Neural-network predictions for real and hypothetical materials (not first-principles results)

Calculations on LaTiTe3 (space group Cmcm) with ML-r2SCAN+rVV10 yield a B/G of 1.92.
Calculations on LiIr2Sn2Ge2 (space group Cmce) with ML-r²SCAN yield an Im ε_inter at ħω = 1.25 eV of 22.2.
With ML-r2SCAN+rVV10 shifted to the HSE06 gap, we obtain for Sb9H13Cl2RuN3 (space group Pm) a Δn(λ → ∞) of 0.29.
With ML-r2SCAN shifted to the HSE06 gap, we obtain for Hg5CdZn2S8 (space group P-42m) a photon energy at which the direct absorption coefficient reaches 1 μm⁻¹ of 1.15 eV.
Calculations on FeGeSnO5 (space group P1) with ML-r2SCAN+rVV10 yield a saturation magnetic polarisation J_s of 0.002 T.
With ML-r2SCAN shifted to the HSE06 gap, we obtain for Y2MgZrO6 (space group R-3) an index of refraction for c-polarized light (589 nm) of 1.98.
Calculations on Al incorporated on the Zn sublattice in zinc tin phosphide (ZnSnP2) (space group I-42d) with ML-HSE06 (remark: further charges may be stable) yield a (+/0) thermodynamic transition level below the conduction band edge of 0.00 eV.
Calculations on Ga2ZrO5 (space group P-1) with ML-r2SCAN+U yield a B/G of 2.34.
With ML-r2SCAN+rVV10 and r2SCAN, we obtain for InAlP2Se8 (space group P222) a maximum e_33 over all directions of 0.02 C m⁻².
Calculations on La2AgGa7 (space group P4mm) with ML-r²SCAN yield a ρλ figure of merit along the worst transport axis of 62 ×10⁻¹⁶ Ω m².
Calculations on BaCaPtGa (space group R3m) with ML-r2SCAN+rVV10 yield an absorption cross section per particle volume (C_abs/V) for a small sphere immersed in water, 400 to 700 nm of 41.5 μm²/μm³.
Calculations on the (221) surface plane of Ba3Sc(CO3)Cl7 (space group Cmcm) with ML-r²SCAN yield an occupied surface-state energy referenced to the valence band top of 0.453 eV.
Calculations on Nd2PdPb (space group I4/mcm) with ML-r²SCAN yield a mean imaginary part of the interband dielectric function from 800 to 2500 nm of 32.6.
Calculations on the Hf(0001) [P6_3/mmc]/Ta2O5(100) [C2/c] interface with ML-r2SCAN+rVV10 yield a d_min (film–substrate) of 2.09 Å.
Calculations on MoCS (space group P-3m1) (at 300 K) with ML-r2SCAN+rVV10 yield a median mean free path (MFP) of heat-conducting phonons of 152 nm.
Calculations on HfTiTaAu (space group P4mm) with ML-r²SCAN yield a D(E_F) with spin-orbit interaction of 0.93 per eV per atom.
Calculations on CoNi7Ge8 (space group P-1) with ML-r²SCAN yield a mean imaginary part of the interband dielectric function from 800 to 2500 nm of 32.0.
Calculations on Y3AmS6 (space group P2_1/m) (at 300 K) with ML-r2SCAN+rVV10 yield a lattice thermal diffusivity α_L of 1.84 mm²/s.
With ML-r2SCAN + spin-orbit coupling, we obtain for AcWN3 (space group P2_1/m) a valence-band spin-splitting constant of 0.0000 eV Å.
With ML-r2SCAN+rVV10 and r2SCAN, we obtain for K4Rb2Te3 (space group Fm-3m) a highest LO frequency of the IR-active modes of 142 cm-1.
With ML-r²SCAN, we obtain for VRu2Ni (space group P4/mmm) an elastic stiffness constant C12 of 224 GPa.
Calculations on Hg2ZnSe3 (space group Cc) (at 300 K) with ML-r2SCAN+rVV10 yield a median phonon scattering time for heat-carrying modes of 4.7 ps.
With ML-r2SCAN+rVV10, we obtain for Sc2As5PPt (space group P-4m2) an unscreened free-electron (Drude) plasma energy of 4.59 eV.
Calculations on Li2CeI4Cl2 (space group C2/m) with ML-r²SCAN yield an electronic band gap at the r2SCAN level without SOC of 0.83 eV.